Students should remember that AuAlO3 has an ML-estimated band gap of 2.79 electron volts.
The ML-estimated bandgap of Au2.8Bi4.2O5F11 is of order 2.54 eV.
ML-estimated band gap E_g of OTe at 300 K: 1.8 eV
The ML-estimated band gap of Ta13N3O17 is 1.05 electron volts at ambient temperature.